Rough figures, taken from calculations and perturbed at random

Calculations on the Zr–Ta complex (Zr(Hf)–Ta(Hf)) in o-HfO2 in Pca21, No. 29 with approximate HSE06 yield a pair binding energy (energy released on pairing) for neutral defects of 0.38 eV.
Calculations on the Li–F complex (Li(Ga)–F(N)) in wurtzite GaN with approximate HSE06 yield a pair binding energy (energy released on pairing) for Fermi level in the middle of the gap of 2.99 eV.
With approximate HSE06, we obtain for the In–Ge complex (In(Ga)–Ge(Ga)) in monoclinic Ga2O3 a pair binding energy (energy released on pairing) for Fermi level at the host's own trapped hole's level of 0.14 eV.
Calculations on the H–F complex (H(i)–F(O)) in alpha-Al2O3 in R-3c, No. 167 with approximate HSE06 (remark: a lower state of F_O–H_i(+3) may be missing) yield a pair binding energy (energy released on pairing) for F(O)^{+1} + H(i)^{+1} + h⁺ → (F(O)-H(i))^{+3} of 0.38 eV.